Estimates for ideal, clean interfaces

1. R-3c Ni3C(10-14) on P6/mmm MgB2(0001): ML-estimated r2SCAN+rVV10 work of separation 4.62 J/m^2
2. Pm-3m YbIn(110) on R-3 La4Ti3O12(10-14): ML-estimated r2SCAN+rVV10 (remark: this method failed a lab check: work of separation) work of separation 1.52 J/m^2
3. BaMoO3(100)/Co2FeAl(111) stack: ML-estimated r2SCAN+rVV10 work of separation 3.17 J/m^2
4. Pnnm CrB4(100) on F-43m GaSb(100): ML-estimated r2SCAN+rVV10 (remark: this method failed a lab check: work of separation) work of separation 2.69 J/m^2
5. Ti2GaN(0001)/Ni2Ge(001) stack: ML-estimated r2SCAN+rVV10 work of separation 5.01 J/m^2
6. LaS(100)/Sn(101) stack: ML-estimated r2SCAN+rVV10 work of separation 1.29 J/m^2
7. Ir3Ge7(100)/Ca4P2O(001) stack: ML-estimated r2SCAN+rVV10 (remark: this method failed a lab check: work of separation) work of separation 1.36 J/m^2
8. NbTe4(111)/SrPd2(111) stack: ML-estimated r2SCAN+rVV10 work of separation 1.94 J/m^2
9. NiSb2(010)/Ir(111) stack: ML-estimated r2SCAN+rVV10 work of separation 2.5 J/m^2
10. Fm-3m Au(110) on F-43m ZnTe(110): ML-estimated r2SCAN+rVV10 (remark: this method failed a lab check: work of separation) work of separation 0.98 J/m^2
11. Pt2Si3(0001)/ScRh3(100) stack: ML-estimated r2SCAN+rVV10 work of separation 4.95 J/m^2
12. NbAs(101)/BeO(11-20) stack: ML-estimated r2SCAN+rVV10 (remark: this method failed a lab check: work of separation) work of separation 0.54 J/m^2
13. W5Si3(101)/FePt(101) stack: ML-estimated r2SCAN+rVV10 work of separation 4.25 J/m^2
14. c-BN(100)/TeO3(01-12) stack: ML-estimated r2SCAN+rVV10 work of separation 4.38 J/m^2
15. YRh2(110)/Cu6Sn5(001) stack: ML-estimated r2SCAN+rVV10 work of separation 3.09 J/m^2
16. Ti3Se4(10-10)/CdP2(010) stack: ML-estimated r2SCAN+rVV10 (remark: this method failed a lab check: work of separation) work of separation 1.13 J/m^2